Surrogate-model predictions

Crystal, Symmetry, System, Method, Remark, Result
α-quartz silica, -, Na_{i}–Nb_{Si} center, estimated HSE06, shallow levels aren't counted, transition level below conduction band (+2/+1) 4.35 eV
rutile tin dioxide, "P42/mnm, tetragonal", Y_{Sn}–In_{Sn} center, estimated HSE06, -, binding energy (positive if they attract) (between neutral defects) 0.72 eV
2H-aluminum nitride, -, Sn_{Al}–P_{Al} center, estimated HSE06, -, binding energy (positive if they attract) (P_Al(0) + Sn_Al(+1) → P_Al–Sn_Al(+1)) 0.71 eV
wurtzite gallium nitride, -, Ga_{i}–Be_{Ga} center, ML-predicted HSE06, -, binding energy (positive if they attract) (Be_Ga(-1) + Ga_i(+1) → Be_Ga–Ga_i(0)) 2.3 eV
HZO, "Pc, monoclinic", "F_{O}–Cu_{Zr} center, ordered alloy structure", ML-HSE06, -, binding energy (positive if they attract) (Cu_Zr(-1) + F_O(+1) → Cu_Zr–F_O(0)) 0.71 eV
monoclinic hafnium oxide, -, interstitial vanadium paired with interstitial Cu, surrogate HSE06, -, binding energy (positive if they attract) (Cu_i(+1) + vanadium_i(+1) → Cu_i–vanadium_i(+2)) 0.23 eV
cubic gallium arsenide, -, Co_{i}–Y_{Ga} center, ML-HSE06, -, binding energy (positive if they attract) (between neutral defects) 0.15 eV
3C-SiC, F-43m, Ga on C's site next to a vacancy of Si, estimated HSE06, -, binding energy (positive if they attract) (Ga_C(+2) + v_Si(0) → Ga_C–v_Si(+2)) 3.69 eV
alpha-Al2O3, R-3c, B on Al's site next to C on O's site, surrogate HSE06, shallow levels aren't counted, transition level above valence band (+3/+2) 2.42 eV
zinc-blende gallium antimonide, "F-43m, cubic", "Cd–vacancy pair moving on the Ga sublattice, +2 charge state", surrogate r2SCAN, -, migration barrier 1.43 eV
B4 zinc oxide, -, Zn_{i}–Cl_{O} center, ML-HSE06, -, binding energy (positive if they attract) (Cl_O(+1) + Zn_i(+2) → Cl_O–Zn_i(+3)) -1.07 eV
Si2N2O, Cmc21, Cu on Si's site next to Se on O's site, surrogate HSE06, -, binding energy (positive if they attract) (Cu_Si(0) + Se_O(+1) → Cu_Si–Se_O(+1)) 3.49 eV
diamond cubic Si, Fd-3m, vacancy of Si next to interstitial C, ML-estimated HSE06, -, binding energy (positive if they attract) (Fermi level at the valence band's top) 2.93 eV
2H-tungsten diselenide, -, Be_{i}–Ta_{W} center, estimated HSE06, -, binding energy (positive if they attract) (Ta_W(-1) + Be_i(+2) → Ta_W–Be_i(+1)) 1.01 eV
zinc-blende indium phosphide, -, Fe_{i}–P_{In} center, ML-predicted HSE06, -, binding energy (positive if they attract) (P_In(0) + Fe_i(0) → P_In–Fe_i(0)) 0.88 eV
monoclinic zirconia, -, Ni_{i}–Ga_{Zr} center, estimated HSE06, -, binding energy (positive if they attract) (Fermi level at the host's own trapped hole's level) 0.66 eV
zinc-blende cadmium telluride, -, Zr_{Cd}–Sr_{Cd} center, ML-estimated HSE06, shallow levels aren't counted, transition level below conduction band (+2/0) 0.07 eV
MgO, Fm-3m, Zr on Mg's site next to a vacancy of Mg, ML-HSE06, -, binding energy (positive if they attract) (Zr_Mg(0) + v_Mg(-2) → Zr_Mg–v_Mg(-2)) 0.35 eV
β-gallium oxide, -, Nb_{Ga}–Li_{Ga} center, ML-predicted HSE06, shallow levels aren't counted, transition level below conduction band (0/-1) 0.44 eV
h-BN, P63/mmc, Ta on B's site next to W on B's site, ML-estimated HSE06, -, binding energy (positive if they attract) (Fermi level at the valence band's top) -2.79 eV
zinc-blende aluminum arsenide, -, C_{i}–F_{As} center, ML-HSE06, -, binding energy (positive if they attract) (F_As(0) + C_i(-1) → F_As–C_i(-1)) 2.42 eV
germanium-I, -, Cu_{i}–Pd_{Ge} center, ML-estimated HSE06, -, binding energy (positive if they attract) (Pd_Ge(-2) + Cu_i(+1) → Pd_Ge–Cu_i(-1)) 0.89 eV
wurtzite BeO, P63mc, C on O's site next to Zr on Be's site, ML-HSE06, shallow levels aren't counted, transition level above valence band (0/-1) 7.69 eV
IGZO, "P2/m, monoclinic", "N_{O}–Be_{In} center, ordered alloy structure", ML-HSE06, shallow levels aren't counted, transition level below conduction band (+4/+3) 2.1 eV
zinc-blende ZnSe, "F-43m, cubic", "I–vacancy pair moving on the Se sublattice, +1 charge state", estimated r2SCAN, -, migration barrier 2.34 eV
Nb, Im-3m, "B migration by the vacancy mechanism, bcc, on Nb's site, paired with a vacancy of Nb", estimated r2SCAN, -, migration barrier 1.17 eV
sphalerite (zinc sulfide), -, Y_{Zn}–Ti_{Zn} center, ML-HSE06, shallow levels aren't counted, transition level above valence band (+2/+1) 1.64 eV
cubic boron arsenide, "F-43m, cubic", Mn_{i}–Ti_{B} center, estimated HSE06, -, binding energy (positive if they attract) (Ti_B(0) + Mn_i(0) → Ti_B–Mn_i(0)) 0.64 eV
HfSiO4, I41/amd, C on O's site next to Sc on Hf's site, ML-HSE06, shallow levels aren't counted, transition level above valence band (+1/0) 3.27 eV
bixbyite indium oxide, "Ia-3, cubic", "diffusion of interstitial Pd, +1 charge state", ML-estimated r2SCAN, -, migration barrier 0.67 eV
2H-tungsten disulfide, -, Fe_{i}–Na_{W} center, ML-HSE06, -, binding energy (positive if they attract) (Na_W(-2) + Fe_i(+1) → Na_W–Fe_i(-1)) 2.49 eV
cubic Sc2O3, Ia-3, In on Sc's site next to Mg on Sc's site, estimated HSE06, -, binding energy (positive if they attract) (In_Sc(-2) + Mg_Sc(-1) → In_Sc–Mg_Sc(-3)) -0.32 eV